Estimates from a network trained on simulations for possibly hypothetical materials:

ML-RPBE run on LiAs (lithium monoarsenide) [P21/c, no. 14], (0 2 1) facet finished: adsorption energy of C by RPBE = 4.10 eV
an ML model of the study of adsorption in HSE06+D4 (starting from r2SCAN's structures) run on K2HgTeSe [P21/m, no. 11], (0 1 0) facet finished: adsorption energy of H by HSE06+D4 = 0.95 eV
ML-RPBE run on SrMg10V7O19 [Pnma, no. 62], (1 2 0) facet finished: adsorption energy of OH by RPBE = -1.74 eV
an ML model of the study of adsorption in HSE06+D4 (starting from r2SCAN's structures) run on Lu2Si2NiPt [Pnma], (101) surface finished: adsorption energy of OH by HSE06+D4 = -2.18 eV
ML-BEEF-vdW, on RPBE's structures run on MgLa5N6 [C2/m, no. 12], (1 3 1) facet finished: adsorption energy of N by BEEF-vdW = 0.04 eV
ML-RPBE run on LaNiSb [P63/mmc], (10-12) surface finished: adsorption energy of N by RPBE = -0.89 eV
ML-RPBE run on NbGa3B2 [P3m1, no. 156], (11-20) facet finished: adsorption energy of S by RPBE = -1.63 eV
ML-r²SCAN run on HfMn3B2 [P6/mmm, no. 191], (10-11) facet finished: adsorption energy of H2O by r2SCAN = -1.01 eV
an ML model of the study of adsorption in HSE06+D4 (starting from r2SCAN's structures) run on TaSb2 (tantalum diantimonide) [P6/mmm, no. 191], (0001) facet finished: adsorption energy of CO by HSE06+D4 = -1.51 eV
ML-RPBE run on GeBi6In3 [R-3, no. 148], (01-12) facet finished: adsorption energy of H by RPBE = 0.35 eV
an ML model of the study of adsorption in HSE06+D4 (starting from r2SCAN's structures) run on ScHf2N [R-3m], (01-15) surface finished: adsorption energy of H by HSE06+D4 = -1.63 eV
ML-RPBE run on Mn3Cu2S [P4132, no. 213], (2 2 1) facet finished: adsorption energy of H by RPBE = -0.45 eV
ML-r²SCAN run on HoPt [Cmcm, no. 63], (0 1 0) facet finished: adsorption energy of H by r2SCAN = -0.54 eV
an ML model of the study of adsorption in HSE06+D4 (starting from r2SCAN's structures) run on KTeTiN [Pbcm], (120) surface finished: adsorption energy of H by HSE06+D4 = -0.13 eV
ML-RPBE run on Ca4CoPt2 [R-3m, no. 166], (11-20) facet finished: adsorption energy of N by RPBE = -0.34 eV
ML-r²SCAN run on Y4Cu2AuZn8 [P-4m2], (112) surface finished: adsorption energy of CO by r2SCAN = -1.57 eV
ML-RPBE run on ScFe [Pm-3m, no. 221], (1 1 0) facet finished: adsorption energy of C by RPBE = 1.08 eV
ML-r²SCAN run on LaPtAl4 [Pmma, no. 51], (0 0 1) facet finished: adsorption energy of H by r2SCAN = -0.62 eV
ML-RPBE run on HfO2 (hafnium dioxide) [P21/c, no. 14], (1 0 0) facet finished: adsorption energy of C by RPBE = 4.74 eV
an ML model of the study of adsorption in HSE06 (starting from r2SCAN's structures) run on Mo5Pb3Ge [P63/mcm], (10-10) surface finished: adsorption energy of S by HSE06 = -1.94 eV
ML-RPBE run on Sr2Pd4Ge3P [P-4m2, no. 115], (1 1 4) facet finished: adsorption energy of C by RPBE = 3.51 eV
ML-r²SCAN run on Ba3Ni4Si4 [Immm], (001) surface finished: adsorption energy of OOH by r2SCAN = 1.49 eV
ML-RPBE run on SiIr2Rh2W3 [P-3m1], (01-11) surface finished: adsorption energy of CH3 by RPBE = 0.31 eV
ML-RPBE run on La2ZnSn [P21/m, no. 11], (1 0 0) facet finished: adsorption energy of H by RPBE = -0.46 eV
an ML model of the study of adsorption in HSE06 (starting from r2SCAN+rVV10's structures) run on In4Ta6Mo6Ga2C9 [C2/m, no. 12], (0 0 1) facet finished: adsorption energy of C by HSE06 = 4.22 eV
ML-r²SCAN run on Ba4CoSi [P4/mcc, no. 124], (0 0 1) facet finished: adsorption energy of H by r2SCAN = -0.66 eV
ML-BEEF-vdW, on RPBE's structures run on Hf12Zn5Ga5N20 [I4/mmm], (001) surface finished: adsorption energy of CO by BEEF-vdW = -0.54 eV
ML-RPBE run on La2Zr3Mo2W [Pmm2], (111) surface finished: adsorption energy of O by RPBE = -2.79 eV
ML-RPBE run on Pd2RhAl [Fm-3m, no. 225], (1 1 0) facet finished: adsorption energy of OH by RPBE = -0.07 eV
an ML model of the study of adsorption in HSE06+D4 (starting from r2SCAN's structures) run on FeNiCu2 [R3m, no. 160], (11-20) facet finished: adsorption energy of CO by HSE06+D4 = -1.85 eV
ML-RPBE run on LaY2AlF3 [P-6m2, no. 187], (11-20) facet finished: adsorption energy of H by RPBE = -0.57 eV
ML-RPBE run on BiGeSbO6 [P-31c, no. 163], (0001) facet finished: adsorption energy of C by RPBE = 4.80 eV